ML estimates for real and hypothetical materials (not calculations):

| Compound | Symmetry | Case | Method | Remark | Result |
|---|---|---|---|---|---|
| melt-quenched amorphous silicon-antimony-selenium (13 at.% Si, 8 at.% Sb and 79 at.% Se) | - | - | an ML model of a learned potential | - | volumetric mass density 3.96 g/cm^3 |
| In(101) on SnO2(110) (rutile structure) | - | - | ML-r2SCAN+rVV10 | this method failed a lab check | ideal work of separation 1.33 J/m2 |
| AuPdZnKO8 | P312 | - | ML-r2SCAN meta-GGA | - | conduction-band effective mass 5.5 m₀ |
| Nb2Se3 on top of 6H-SiC (000-1) | - | - | ML-r2SCAN with HSE06 band edges | this method failed a lab check | electron injection barrier 1.57 eV |
| CuSr4AsO8 | P213 | - | ML-HSE06 hybrid DFT | - | estimated energy gap 3.02 eV |
| ErPt3 on top of AlN (000-1) | - | - | ML-r2SCAN meta-GGA | - | energy per unit interface area 1.69 J/m2 |
| tetragonal MgF2 (110) with a tetragonal CuGaTe2 (110) overlayer | - | - | ML-r2SCAN+rVV10 with HSE06 band edges | - | valence band step from MgF2 to CuGaTe2 6.40 eV |
| CoK4P2S8(110) | P-1 | from the bulk band edges | ML-r2SCAN meta-GGA | - | ionization potential 4.43 eV |
| Pb (111) on a ReO3 (110) (rhenium trioxide type) substrate | - | - | ML-r2SCAN+rVV10 | this method failed a lab check | ideal work of separation 0.60 J/m2 |
| hexagonal MoS2 (0001) on top of tetragonal CdAs2 (100) | - | - | ML-r2SCAN+rVV10 | this method failed a lab check | ideal work of separation 0.33 J/m2 |
| C9H10SbO12Y | P-1 | - | ML-r2SCAN+rVV10 | - | bulk modulus B 29.6 GPa |
| two-layer Bi2SeS2 | - | - | ML-r2SCAN+rVV10 | this method failed a lab check | W_sep 0.273 J/m2 |
| monoclinic ZnV2O6 (001) with a cubic CaS (100) overlayer | - | - | ML-r2SCAN+rVV10 with HSE06 band edges | - | valence band step from ZnV2O6 to CaS 1.78 eV |
| Cu3Au (111) on a LiTaO3 (10−10) (lithium niobate type) substrate | - | - | ML-r2SCAN+rVV10 | this method failed a lab check | ideal work of separation 0.84 J/m2 |
| amorphous Hf40Ti39Ta11Sr10 oxide | - | - | ML-r2SCAN+rVV10 | a learned potential made the glass | modulus of elasticity 117 GPa |
| As2O5 | Fdd2 | Cl(O), optimal growth conditions for forming the defect | ML-r2SCAN with HSE06 band edges | further charges may be stable | energy of defect formation with the Fermi level at the gap centre 1.12 eV |
| HfI4 | Cmcm | - | ML-r2SCAN+rVV10 | - | average lattice thermal conductivity κL at room temperature without isotope scattering (Boltzmann transport equation, r2SCAN) 0.73 W m⁻¹ K⁻¹ |
| AgSrAsF8 | Cmmm | temp. 300 K | ML-r2SCAN meta-GGA | - | isotope-pure lattice thermal conductivity (LTC) 0.86 W m⁻¹ K⁻¹ |
| AlGaZn2Ca | I-4m2 | - | ML-r2SCAN meta-GGA | - | ωp 6.40 eV |
| W on top of H-terminated diamond (110) | - | - | ML-r2SCAN with HSE06 band edges | this method failed a lab check | electron injection barrier 4.87 eV |
| TlLiNaRbF6 | P21 | - | ML-HSE06 hybrid DFT | - | estimated energy gap 5.39 eV |
| Ga2PoSe4(211) | I4/m | from the bulk band edges | ML-HSE06 hybrid DFT | - | ionization potential 6.15 eV |
| marcasite-type OsSb2 (010) with a tetragonal TeO2 (100) overlayer | - | - | ML-r2SCAN+rVV10 with HSE06 band edges | - | valence band step from OsSb2 to TeO2 -1.57 eV |
| amorphous Si71Al29 oxynitride with 7% N | - | - | an ML model of a learned potential | - | volumetric mass density 2.40 g/cm^3 |
| BaxPb1−xTiO3 (x = 0.5)/LaAlO3 interface on BaGeO3(001) | - | - | an ML model of a dielectric-dependent hybrid + spin-orbit coupling | this method failed a lab check | conduction band step from Ba0.5Pb0.5TiO3 to LaAlO3 2.00 eV |
| In0.9375Ga0.0625As/MgSe0.6875Te0.3125 on In0.05Ga0.95As(001) | - | - | ML-HSE06 + spin-orbit coupling | this method failed a lab check | valence band step from MgSe0.6875Te0.3125 to In0.9375Ga0.0625As 1.07 eV |
| Fe4ZnMg3Ca16 | P4/mmm | - | ML-r2SCAN meta-GGA | - | enthalpy of formation 0.08 eV atom⁻¹ |
| In2MgS4(100) | I-4 | - | ML-r2SCAN+rVV10 | - | ionization potential 6.57 eV |
| Mg7CaPo4I7Br(010) | Pnnm | - | ML-r2SCAN+rVV10 | - | ionization potential 5.42 eV |
| Ac3O2S3 | I4/mmm | O_S + S_O antisite pair, charge: 0 | ML-r2SCAN+rVV10 | - | formation energy of a close antisite pair 2.47 eV |
| YHf5WN7 | Pm-3m | - | ML-r2SCAN meta-GGA | - | average linear thermal expansivity at room temperature 7.2 ×10⁻⁶ K⁻¹ |
| face-centered cubic Pb (111) on top of stannite-type Cu2CdGeTe4 (001) | - | - | ML-r2SCAN+rVV10 | this method failed a lab check | ideal work of separation 0.62 J/m2 |